Values estimated by a neural network for known or invented materials (not calculations)

Crystal & Symmetry & System & Functional & Remark & Result \\
\hline
KTaO3/K0.5Ag0.5Nb0.75Sb0.25O3 on AgTaO3(001) & - & - & an ML model of a dielectric-dependent hybrid + spin-orbit coupling & this method failed a lab check & CBO (K0.5Ag0.5Nb0.75Sb0.25O3 relative to KTaO3) -0.55 eV \\
La1 Mg2 N4 P1 & I-42m, tetragonal & (100)-oriented surface & ML-DFT-r2SCAN & - & surface energy γ 1.82 J/m² \\
C1 Sc1 V2 & Cmcm, orthorhombic & - & ML-DFT-r2SCAN & - & unscreened plasma frequency 3.01 eV \\
In0.5625Al0.4375P/GaAs0.5625P0.25Sb0.1875 on In0.4375Ga0.5625P(001) & - & - & ML-HSE06 + spin-orbit coupling & this method failed a lab check & VBO (In0.5625Al0.4375P relative to GaAs0.5625P0.25Sb0.1875) -0.88 eV \\
neodymium dioxymonocyanamide & P6_3/mmc, hexagonal & (10-11)-oriented surface, from the bulk band edges & ML-DFT-HSE06 & 4f levels left out & ionization energy 6.28 eV \\
Co1 La2 & R-3m, rhombohedral & - & ML-DFT-r2SCAN & - & predicted band-gap energy 0.00 eV \\
tantalum & Im-3m, cubic & single sulfur impurity atom & ML-DFT-r2SCAN & - & dissolution energy from the elemental solute -0.08 eV \\
terbium pyrogermanate & C2/m, monoclinic & neutral O vacancy (VO), under oxygen-rich conditions & ML-DFT-r2SCAN & - & ΔEf 3.65 eV \\
Ba2 Mg1 Mn1 Se4 & P2/m, monoclinic & - & ML-DFT-r2SCAN & - & effective mass of a hole (m*h) 1.12 m0 \\
glassy TiO2-doped GeO2 (9 mol% TiO2) & - & - & ML-DFT-r2SCAN & a learned potential made the glass & ΔEf -2.17 eV/atom \\
ML MoSi2N4/Rh(111) & - & - & ML-r2SCAN+rVV10 with HSE06 band edges & this method failed a lab check & Schottky barrier height for electrons 0.72 eV \\
glassy Al2O3-MgO-Ta2O5-SiO2 (molar ratio 27.4:49.3:9.6:13.7) & - & - & an ML model of a learned potential & - & ρ 3.90 g cm⁻³ \\
Fd-3m LiZn(100) on Pna21 BiInO3(110), fit 2 & - & - & ML-r2SCAN+rVV10 with HSE06 band edges & this method failed a lab check & Schottky barrier height for electrons 1.35 eV \\
Cu2 In1 Rh1 Te5 Y1 & C2/m, monoclinic & (110)-oriented surface & ML-DFT-r2SCAN & - & surface energy γ 0.34 J/m² \\
HfMo2/GaN(10-10) & - & - & ML-r2SCAN with HSE06 band edges & this method failed a lab check & Schottky barrier height for electrons 0.74 eV \\
pyrochlore Lu2Ru2O7 & - & Lu_Ru–Ru_Lu double antisite, charge: 0 & ML-DFT-r2SCAN & - & antisite pair formation energy (nearby sites) 3.02 eV \\